Surrogate-model predictions

{"compound": "rhombohedral NaLuS2(10-14)/tetragonal CuAlS2(110) interface", "method": "ML-predicted r2SCAN+rVV10", "interface separation energy [J m⁻²]": 0.75}
{"compound": "CuAu(101) on Ta2C(0001) (anti-CdI2 structure)", "method": "ML-predicted r2SCAN+rVV10", "remark": "this method has passed no lab check, and failed one on pairs that react", "work of interfacial separation per unit area [J m⁻²]": 4.09}
{"compound": "tetragonal CoPt(001)/tetragonal CuAlTe2(001) interface", "method": "ML-predicted r2SCAN+rVV10", "remark": "this method failed a lab check: work of separation", "interface separation energy [J m⁻²]": 2.35}
{"compound": "cubic K(110)/hexagonal BaAgSb(10-10) interface", "method": "ML-predicted r2SCAN+rVV10", "remark": "this method failed a lab check: work of separation", "interface separation energy [J m⁻²]": 0.37}